Estimates, from a fitted model

compound | ML-estimated lattice constant a [angstroms]
rhombohedral Ni$_{3}$Ga$_{2}$Se$_{2}$ (R-3m, no. 166) 5.258
hexagonal Mg$_{0.92}$Pb$_{0.08}$ (P6$_{3}$/mmc, no. 194) 8.96
CeGe3Ru (P63/mmc) 4.467
Nd3Sc2Al3O12 (Ia-3d) 12.50
tetragonal Cd$_{0.2}$Fe$_{0.8}$Ag$_{2}$GeTe$_{4}$ (I-42m, no. 121) 6.61
ZrSi0.4As0.6Te (P4/nmm) 3.854
CeGe3P9Co4 (Im-3) 7.99
cubic LuCoPt (Fd-3m, no. 227) 7.03
rhombohedral Cs$_{3}$NdSe$_{2}$ (R-3c, no. 167) 7.00
tetragonal TaTl$_{2}$Ni$_{0.6}$Pd$_{0.4}$ (I4mm, no. 107) 5.960
tetragonal BaFe$_{2}$As$_{1.43}$P$_{0.57}$ (I4/mmm, no. 139) 3.948
hexagonal Al$_{0.24}$Ga$_{0.76}$N (P6$_{3}$mc, no. 186) 3.277
tetragonal Ni$_{2}$NF (I4$_{1}$/amd, no. 141) 4.136
hexagonal YIr$_{6}$Ge$_{6}$ (P6/mmm, no. 191) 6.33
Nd2Ni3Cu9P7 (P-6) 8.83
trigonal Ti$_{0.82}$Hf$_{0.18}$Te$_{2}$ (P-3m1, no. 164) 3.850